# Approximate values from a learned model for materials that may not exist

ML-DFT-r2SCAN gives Y5Pt2Sn (space group I4/mcm) a stiffness coefficient c66 of 25 GPa.